# Approximate values from a learned model for real and hypothetical materials (not first-principles results)

Calculations on GdGaCl [No. 164] with ML-HSE06 yield a predicted electronic band gap of 0.0 eV.
Calculations on Cs2YNpAg2S6 [No. 10] with ML-HSE06 yield a predicted electronic band gap of 1.0 eV.
Calculations on CuHgAlS3 [No. 122] with ML-HSE06 yield a predicted electronic band gap of 1.6 eV.
Calculations on KB3O3(OH)4 [No. 15] with ML-HSE06 yield a predicted electronic band gap of 7.5 eV.
Calculations on CrUF6 [No. 225] with ML-HSE06 yield a predicted electronic band gap of 2.6 eV.
Calculations on Rb2AsU3O12 [No. 12] with ML-HSE06 yield a predicted electronic band gap of 3.2 eV.
Calculations on C8H5Br2NO2S4 [P-1] with ML-HSE06 yield a predicted electronic band gap of 1.9 eV.
Calculations on Ca2GeSe3 [Cm] with ML-HSE06 yield a predicted electronic band gap of 1.9 eV.
With ML-DD-r²SCANH with spin-orbit coupling, we obtain for PtS3 [No. 11] a predicted electronic band gap of 1.0 eV.
Calculations on Tl3EuI5 [P212121] with ML-HSE06 yield a predicted electronic band gap of 2.9 eV.
With ML-HSE06, we obtain for RbAu(SO4)2 [No. 2] a predicted electronic band gap of 3.3 eV.
With ML-HSE06, we obtain for K2YScTe4 [P3121] a predicted electronic band gap of 1.9 eV.
With ML-HSE06, we obtain for RbZrBr6 [No. 2] a predicted electronic band gap of 2.3 eV.
With ML-HSE06, we obtain for HgGa2Se3 [No. 51] a predicted electronic band gap of 1.4 eV.
Calculations on MgWO4 (magnesium wolframate) [No. 13] with ML-HSE06 yield a predicted electronic band gap of 4.9 eV.
With ML-HSE06, we obtain for KHSO4 (monopotassium sulfate) [No. 146] a predicted electronic band gap of 7.6 eV.